Estimates, from a fitted model

Each compound, then its ML-estimated refractive index
AgSbTeO6 2.0
Rb<sub>9</sub>P<sub>7</sub>Se<sub>10</sub>S<sub>12</sub> 2.0
Cr<sub>2</sub>La<sub>2</sub>CaO<sub>7</sub> 2.2
Pb<sub>0.0118</sub>Ca<sub>0.5792</sub>Cd<sub>0.277</sub>Sr<sub>0.132</sub>F<sub>2</sub> [Fm-3m] 1.5
Zn0.99Fe0.01Al2O4 1.8
Sr0.044Hf0.044Al0.228B0.684N 2.1
CdBa<sub>3</sub>Si<sub>2</sub>O<sub>8</sub> 1.8
Mg<sub>2</sub>Zr<sub>2</sub>GeTiO<sub>10</sub> 2.0